Approximate values from a learned model for possibly hypothetical materials:

an ML model of the study of a defect (r²SCAN, against HSE06's band edges) run on gallium nitride GaN in P6₃mc, no. 186, selenium interstitial (remark: further charges may be stable) finished: defect formation energy E_f (EF at midgap, most favorable chemical potentials) = 7.90 eV
ML-r2SCAN meta-GGA run on La18In18AsN35 in P-4m2 finished: K0 = 119 GPa
ML-HSE06 + spin-orbit coupling run on In0.25Ga0.75Sb/In0.125Al0.875As0.125P0.0625Sb0.8125 on ZnTe(110) (remark: this method failed a lab check) finished: ΔEc (In₀.₁₂₅Al₀.₈₇₅As₀.₁₂₅P₀.₀₆₂₅Sb₀.₈₁₂₅ relative to In₀.₂₅Ga₀.₇₅Sb) = 0.38 eV
ML-r2SCAN meta-GGA run on Li₆NpTa₃TeO₁₆ in R3, no. 146, evaluated at temperature T = 300 K finished: lattice thermal conductivity κ_pure of isotopically pure material = 5.5 W/(m K)